Q: What does ML-r²SCAN+rVV10 give for Sb0.21Te0.32S0.47 glass (remark: a learned potential made the glass)?
A: The ΔEf is -0.04 eV atom⁻¹.

Task: estimate the ML-r²SCAN+rVV10 result for SiAlTaOxNy glass (Si:Al:Ta = 74:19:7, O:N = 66:34) (remark: a learned potential made the glass).
Answer: ΔEf -2.28 eV atom⁻¹

Task: estimate the ML-r²SCAN+rVV10 result for Si0.53Ti0.27Al0.2O1.9 glass (remark: a learned potential made the glass).
Answer: ΔEf -3.07 eV atom⁻¹

Task: estimate the ML-r²SCAN+rVV10 result for Si0.53C0.47 glass (mass density 2.537 g cm⁻³) (remark: a learned potential made the glass).
Answer: ΔEf 0.28 eV atom⁻¹